ML estimates

Co₃Ni₄Pt₂ in C2/m / ML-r²SCAN / plasma frequency: 5.4 eV
NbAlGa in I4/mmm / ML-r²SCAN / plasma frequency: 4.1 eV
Zr₂RhGe₂ in C2/m / ML-r²SCAN / plasma frequency: 2.8 eV
Re6VZn5 in Cmmm / ML-r²SCAN / plasma frequency: 3.6 eV
PrNb₂VIr₄ in P3m1 / ML-r²SCAN / plasma frequency: 3.2 eV
V2Ni3Au4 in C2/m / ML-r²SCAN / plasma frequency: 2.6 eV
YMn₃Rh₁₂ in P4/mmm / ML-r²SCAN / plasma frequency: 3.9 eV
FeCo₂ in Cmcm / ML-r²SCAN / plasma frequency: 7.2 eV
BaMg₂Pt₃ in P6/mmm / ML-r²SCAN / plasma frequency: 5.1 eV
CaAu₈Fe₂ in Pm / ML-r²SCAN / plasma frequency: 3.3 eV
Mn₃Nb₃CdGa₂Fe₃ in F4̄3m / ML-r²SCAN / plasma frequency: 2.3 eV
Mn2HfSn in Fm-3m / ML-r²SCAN / plasma frequency: 4.0 eV
Ru2Au3 in I4/mmm / ML-r²SCAN / plasma frequency: 5.1 eV
La₈In₂Al in C2/m / ML-r²SCAN / plasma frequency: 2.2 eV
PtAlGe in F4̄3m / ML-r²SCAN / plasma frequency: 7.2 eV
SrThOs4B4 in F222 / ML-r²SCAN / plasma frequency: 2.6 eV
Sc11Ru4Al9 in R-3c / ML-r²SCAN / plasma frequency: 1.9 eV
Ra₃In₂Rh₄ in C2/m / ML-r2SCAN+rVV10 / plasma frequency: 2.5 eV
BaRh₆Hf₄ in C2 / ML-r²SCAN / plasma frequency: 2.5 eV
Ca₂Er₉In₄Ga₃₂ in P4mm / ML-r²SCAN / plasma frequency: 3.8 eV
Pd₃PbO₆ in Cmmm / ML-r²SCAN / plasma frequency: 1.5 eV
CaPd₃P₂ in C2/m / ML-r²SCAN / plasma frequency: 2.9 eV
Lu₂₀Al₆IrOs in Cmc2₁ / ML-r²SCAN / plasma frequency: 1.4 eV
Rb₉La₃AlPd₃O₂ in R3m / ML-r²SCAN / plasma frequency: 1.7 eV